Task: estimate the ML-r2SCAN+rVV10 result for BaPS3 (space group P21/c).
Answer: effective hole mass 2.39 m_e

Q: What does ML-DFT (r2SCAN) give for LaBi2O4Cl (space group P4/mmm)?
A: The effective hole mass is 1.30 m_e.

Task: estimate the ML-r2SCAN+rVV10 result for In2ThCl6 (space group Fm-3m).
Answer: effective hole mass 1.40 m_e

Task: estimate the ML-DFT (r2SCAN) result for Cu6Nd2Sr4O13 (space group Fmmm).
Answer: effective hole mass 0.79 m_e

Task: estimate the ML-r2SCAN+U result for NiB4O7 (space group P6522).
Answer: effective hole mass 8.0 m_e

Q: What does ML-DFT (r2SCAN) give for fergusonite NbHoO4?
A: The effective hole mass is 2.14 m_e.

Task: estimate the ML-r2SCAN+U result for Na4Sc3AlO8 (space group R-3m).
Answer: effective hole mass 2.06 m_e

Task: estimate the ML-DFT (r2SCAN) result for PaLaCa3O7 (space group P21/c).
Answer: effective hole mass 2.71 m_e

Q: What does ML-r2SCAN+U give for ScSb3Cr4O12 (space group Pm)?
A: The effective hole mass is 3.08 m_e.

Task: estimate the ML-DFT (r2SCAN) result for PdNiCsF6 (space group C2).
Answer: effective hole mass 24.9 m_e

Q: What does ML-DFT (r2SCAN) give for ordered Ba1.5Ca1.5LiNpO6 (space group P21/m)?
A: The effective hole mass is 24.4 m_e.

Task: estimate the ML-r2SCAN+rVV10 result for C8H6IN3Te2S4 (space group P-1).
Answer: effective hole mass 3.3 m_e

Task: estimate the ML-DFT (r2SCAN) result for ZnCa3ON2 (space group P4/mmm).
Answer: effective hole mass 0.88 m_e

Q: What does ML-DFT (r2SCAN) give for AuCuO2 (space group P21/c)?
A: The effective hole mass is 1.66 m_e.

Task: estimate the ML-DFT (r2SCAN) result for NpNa2O3 (space group C2/m).
Answer: effective hole mass 31.7 m_e

Task: estimate the ML-r2SCAN+U result for LiCrBiO6 (space group P42nm).
Answer: effective hole mass 3.13 m_e